{"formula": "ordered Mg0.25Cd0.75O", "sg": "P-43m", "case": "iron substitutional on cadmium (FeCd)", "xc": "ML-r2SCAN with HSE06 band edges", "remark": "further charges may be stable", "(0/-1) thermodynamic transition level below the conduction band edge [eV]": 0.01}
{"formula": "CaMgGe2O6", "sg": "C2/c", "case": "Sb on Ge's site", "xc": "ML-HSE06 hybrid DFT", "remark": "further charges may be stable", "(0/-1) thermodynamic transition level below the conduction band edge [eV]": 1.36}
{"formula": "BaRa3Sb2TeO12", "sg": "P21", "case": "C on Sb's site", "xc": "ML-DD-RSH-CAM", "remark": "further charges may be stable", "(0/-1) thermodynamic transition level below the conduction band edge [eV]": 2.27}
{"formula": "AgHg2AlTe4", "sg": "I-42m", "case": "Li on Hg's site", "xc": "ML-HSE06 hybrid DFT", "remark": "further charges may be stable", "(0/-1) thermodynamic transition level below the conduction band edge [eV]": 0.94}
{"formula": "La2Zr2O7 (lanthanum zirconate)", "sg": "C2/m", "case": "niobium substitutional on zirconium (NbZr)", "xc": "ML-HSE06 hybrid DFT", "remark": "further charges may be stable", "(0/-1) thermodynamic transition level below the conduction band edge [eV]": 0.46}
{"formula": "AuSbO4", "sg": "C2/c", "case": "molybdenum substitutional on antimony (MoSb)", "xc": "ML-r2SCAN with HSE06 band edges", "remark": "further charges may be stable", "(0/-1) thermodynamic transition level below the conduction band edge [eV]": 0.21}
{"formula": "CdGeN2 (cadmium germanium nitride)", "sg": "I-42d", "case": "boron substitutional on germanium (BGe)", "xc": "ML-HSE06 hybrid DFT", "remark": "further charges may be stable", "(0/-1) thermodynamic transition level below the conduction band edge [eV]": 1.29}
{"formula": "Cu2ZnGeS4 (copper zinc germanium sulfide)", "sg": "I-4", "case": "vanadium substitutional on zinc", "xc": "ML-r2SCAN with HSE06 band edges", "remark": "further charges may be stable", "(0/-1) thermodynamic transition level below the conduction band edge [eV]": 0.01}
{"formula": "ZnMoN2", "sg": "P63/mmc", "case": "carbon substitutional on nitrogen (CN)", "xc": "ML-r2SCAN with HSE06 band edges", "remark": "further charges may be stable", "(0/-1) thermodynamic transition level below the conduction band edge [eV]": 0.93}
{"formula": "Cd2ZrSe4", "sg": "Pbam", "case": "tantalum substitutional on zirconium (TaZr)", "xc": "ML-DD-RSH-CAM", "remark": "further charges may be stable", "(0/-1) thermodynamic transition level below the conduction band edge [eV]": 0.02}
{"formula": "Zn3MoN4", "sg": "Pmn21", "case": "silicon substitutional on nitrogen (SiN)", "xc": "ML-HSE06 hybrid DFT", "remark": "further charges may be stable", "(0/-1) thermodynamic transition level below the conduction band edge [eV]": 1.53}
{"formula": "W2SeS3", "sg": "Pm", "case": "S on W's site", "xc": "ML-r2SCAN+rVV10 with HSE06 band edges", "remark": "further charges may be stable", "(0/-1) thermodynamic transition level below the conduction band edge [eV]": 0.75}
{"formula": "SnTe (tin(II) telluride)", "sg": "Pnma", "case": "nitrogen substitutional on tellurium (NTe)", "xc": "ML-HSE06 hybrid DFT", "remark": "further charges may be stable", "(0/-1) thermodynamic transition level below the conduction band edge [eV]": 0.43}
{"formula": "BiOCl (bismuth chloride oxide)", "sg": "P4/nmm", "case": "vanadium substitutional on bismuth", "xc": "ML-r2SCAN+rVV10 with HSE06 band edges", "remark": "further charges may be stable", "(0/-1) thermodynamic transition level below the conduction band edge [eV]": 0.55}
{"formula": "Cu2CdSiTe2S2", "sg": "Fmm2", "case": "arsenic substitutional on sulfur (AsS)", "xc": "ML-r2SCAN with HSE06 band edges", "remark": "further charges may be stable", "(0/-1) thermodynamic transition level below the conduction band edge [eV]": 0.89}
{"formula": "IrSb2", "sg": "P21/c", "case": "tellurium substitutional on antimony (TeSb)", "xc": "ML-HSE06 hybrid DFT", "remark": "further charges may be stable", "(0/-1) thermodynamic transition level below the conduction band edge [eV]": 0.01}